Neural-network predictions:

Compound, Functional, Remark, Estimated gap with tail states [eV]
a-Si23.1La13O60N3.8, ML-DFT (r2SCAN), a learned potential made the glass, 4.01
a-Si16.2Ta13Al5.4Y1.4O41.6N22.4, ML-hybrid DFT (HSE06), a learned potential made the glass, 3.48